Formula & Method & Remark & Hole barrier from the first layer into the second [eV] \\
\hline
In0.4375Ga0.5625As0.4375Sb0.5625/InP heterojunction, pseudomorphic on GaSb(001) & ML-HSE06+SOC & this method failed a lab check & 0.62 \\
In0.5Ga0.5P/Zn0.5Mg0.5S0.5Se0.5 heterojunction, pseudomorphic on GaAs(001) & ML-HSE06+SOC & this method failed a lab check & 1.12 \\
In0.3125Al0.6875As0.9375P0.0625/Zn0.25Cd0.5625Mg0.1875Te heterojunction, pseudomorphic on InP(001) & ML-HSE06+SOC & this method failed a lab check & -0.41 \\
Si0.59375Ge0.40625/AlAs on Si0.6875Ge0.3125(110) & ML-HSE06+SOC & this method failed a lab check & 0.57 \\
Al0.5625Ga0.4375As0.25Sb0.75/In0.1875Al0.8125P0.25Sb0.75 heterojunction, pseudomorphic on GaSb(110) & ML-HSE06+SOC & this method failed a lab check & 0.17 \\
Si0.59375Ge0.28125Sn0.125/Si0.125Ge0.78125Sn0.09375 heterojunction, pseudomorphic on Ge(110) & ML-HSE06+SOC & this method failed a lab check & -0.36 \\
Al0.875Ga0.125N/In0.25Ga0.75N heterojunction, pseudomorphic on GaN(0001) & ML-HSE06+SOC & this method failed a lab check & -0.77 \\
InP/In0.625Al0.375As0.6875Sb0.3125 heterojunction, pseudomorphic on AlAs0.6875Sb0.3125(001) & ML-HSE06+SOC & this method failed a lab check & -0.78 \\
Si0.09375Ge0.90625/In0.0625Al0.25Ga0.6875As0.75P0.25 on In0.25Al0.75As(001) & ML-HSE06+SOC & this method failed a lab check & 0.71 \\
AlAs0.75Sb0.25/In0.3125Al0.25Ga0.4375As0.75Sb0.25 heterojunction, pseudomorphic on GaAs(001) & ML-HSE06+SOC & this method failed a lab check & -0.47 \\
InAs0.8125Sb0.1875/In0.125Ga0.875As0.1875Sb0.8125 heterojunction, pseudomorphic on GaSb(001) & ML-HSE06+SOC & this method failed a lab check & -0.32 \\
In0.25Al0.75As/CdS heterojunction, pseudomorphic on Zn0.0625Mg0.9375Se(001) & ML-HSE06+SOC & this method failed a lab check & 1.16 \\
In0.875Ga0.125As/In0.125Ga0.875As0.3125Sb0.6875 heterojunction, pseudomorphic on InP(001) & ML-HSE06+SOC & this method failed a lab check & -0.52 \\
In0.6875Al0.3125As/Zn0.5625Cd0.3125Mg0.125Se on InP(001) & ML-HSE06+SOC & this method failed a lab check & 0.84 \\
In0.3125Ga0.6875As0.125Sb0.875/InP heterojunction, pseudomorphic on InAs(110) & ML-HSE06+SOC & this method failed a lab check & 0.95 \\
Ge0.90625Sn0.09375/Si on Ge(110) & ML-HSE06+SOC & this method failed a lab check & 0.79 \\
In0.625Al0.25Ga0.125As/CdS0.9375Te0.0625 heterojunction, pseudomorphic on InP(001) & ML-HSE06+SOC & this method failed a lab check & 0.98 \\
Al0.1875Ga0.8125As0.0625Sb0.9375/AlAs0.125Sb0.875 heterojunction, pseudomorphic on InP(001) & ML-HSE06+SOC & this method failed a lab check & 0.43 \\
InAs/In0.6875Ga0.3125As0.3125P0.6875 heterojunction, pseudomorphic on InP(110) & ML-HSE06+SOC & this method failed a lab check & 0.43 \\
Si0.1875Ge0.8125/Si0.78125Ge0.21875 on Si(001) & ML-HSE06+SOC & this method failed a lab check & 0.62 \\
In0.125Ga0.875As0.125Sb0.875/Hg0.1875Zn0.8125Se0.25Te0.75 heterojunction, pseudomorphic on In0.75Al0.25As(001) & ML-HSE06+SOC & this method failed a lab check & 0.71 \\
GaAs0.4375Sb0.5625/In0.625Ga0.375As heterojunction, pseudomorphic on InP(001) & ML-HSE06+SOC & this method failed a lab check & 0.40 \\
Al0.1875Ga0.8125P0.6875Sb0.3125/AlP0.6875Sb0.3125 on Ge(110) & ML-HSE06+SOC & this method failed a lab check & 0.27 \\
AlP0.125Sb0.875/In0.625Al0.375As0.8125Sb0.1875 on InP(001) & ML-HSE06+SOC & this method failed a lab check & 0.21 \\
Hg0.625Mg0.375Te/Hg0.375Cd0.625S0.25Te0.75 on CdTe(110) & ML-HSE06+SOC & this method failed a lab check & -0.02 \\
Al0.9375Ga0.0625As0.1875Sb0.8125/GaP heterojunction, pseudomorphic on GaAs(001) & ML-HSE06+SOC & this method failed a lab check & 0.85 \\
GaAs0.125Sb0.875/GaSb heterojunction, pseudomorphic on Si0.0625Ge0.9375(001) & ML-HSE06+SOC & this method failed a lab check & -0.10 \\
AlAs0.875P0.125/InP on GaAs(110) & ML-HSE06+SOC & this method failed a lab check & -0.37 \\
In0.1875Al0.6875Ga0.125As0.75Sb0.25/In0.6875Al0.3125As0.375Sb0.625 on GaSb(110) & ML-HSE06+SOC & this method failed a lab check & -0.37 \\
In0.25Ga0.75As/Al0.6875Ga0.3125P heterojunction, pseudomorphic on GaAs(001) & ML-HSE06+SOC & this method failed a lab check & 0.81 \\
Zn0.3125Cd0.6875Te/CdTe on Zn0.375Cd0.625Te(001) & ML-HSE06+SOC & this method failed a lab check & -0.05 \\
GaAs0.9375Sb0.0625/Zn0.25Mg0.75Se on InP(001) & ML-HSE06+SOC & this method failed a lab check & 1.76 \\